Q: What does ML-r2SCAN+rVV10 give for sodium chloride in P2/m, No. 10?
A: The effective mass of holes is 2.67 m_e.

Q: What does ML-r²SCAN give for Tl2AlSe2F in P21?
A: The effective mass of electrons is 0.48 m_e.

Q: What does ML-r²SCAN give for Pd solute in Mo at 600 K?
A: The ΔG_seg at grain boundaries is -1.17 eV.

Q: What does ML-r²SCAN give for Ag2CaSbO6 in Fm-3m, No. 225?
A: The compression modulus is 142 GPa.

Task: estimate the ML-r2SCAN+rVV10 with HSE06 band edges result for ML ZrS2 on an Au(100) electrode (remark: this method failed a lab check).
Answer: n-type Schottky barrier height 0.36 eV

Task: estimate the ML-r2SCAN+rVV10 result for non-crystalline Si23.9Ge7.4Al2.4O66.3 (remark: a learned potential made the glass).
Answer: formation energy E_f -2.69 eV/atom

Task: estimate the ML-r²SCAN result for the (112) face of SrCaHgSn in P4/nmm, No. 129.
Answer: ionisation energy 3.09 eV

Task: estimate the ML-r2SCAN+U result for Ni8O9 in P-31m.
Answer: modulus of rigidity 95 GPa